Machine-learning estimates for materials that may not exist (not simulated directly).

a-Fe<sub>73</sub>Co<sub>11</sub>B<sub>16</sub> by ML-r²SCAN (remark: a learned potential made the glass; the modulus is about 15% above a fully relaxed glass's) → E 168 GPa
Cu(001) bonded to La<sub>2</sub>O<sub>3</sub>(0001) (A-type sesquioxide type) by ML-r2SCAN+rVV10 with HSE06 band edges → n-type barrier height 2.04 eV
a-Hf<sub>43</sub>Ta<sub>34</sub>Cu<sub>23</sub> by ML-r²SCAN (remark: a learned potential made the glass; the modulus is about 15% above a fully relaxed glass's) → E 101 GPa
β-Ga<sub>2</sub>O<sub>3</sub>(001) contacted by LaS by ML-r2SCAN with HSE06 band edges (remark: this method failed a lab check) → n-type barrier height -0.02 eV
Zn<sub>2</sub>SnAs<sub>2</sub>I<sub>2</sub> (P-4m2) by ML-r2SCAN+rVV10 → predicted energy band gap 0.74 eV
AlV<sub>2</sub>Si<sub>3</sub>Ru<sub>3</sub>Pb<sub>3</sub> (P4/mmm) by ML-r²SCAN → bulk modulus 68 GPa
Cmc21 Mg2PN3(100) on C2/c SrGa4O7(100) by ML-r2SCAN+rVV10 (remark: this method failed a lab check) → W<sub>sep</sub> 2.41 J/m²
Ba<sub>5</sub>BeTa<sub>24</sub>O<sub>66</sub> (C2) by ML-r²SCAN → hole effective mass m<sub>p</sub>* 6.5 m₀
Ba<sub>6</sub>Na<sub>5</sub>Sc<sub>3</sub>Nb<sub>2</sub>O<sub>18</sub> (C2/c) by ML-r²SCAN → predicted energy band gap 3.49 eV
Ba<sub>2</sub>Ca<sub>3</sub>Zn<sub>3</sub>Mo<sub>4</sub>Se<sub>3</sub>O<sub>17</sub> (P6<sub>3</sub>mc) by ML-r²SCAN → optical permittivity ε<sub>opt</sub> 4.18
amorphous Ti38Y37Si16Mg9 oxide by ML-r²SCAN (remark: a learned potential made the glass) → predicted bandgap with tail states 3.34 eV
Ti4Ta3Mo4Os (P4/mmm) by ML-r²SCAN → shear elastic modulus 53 GPa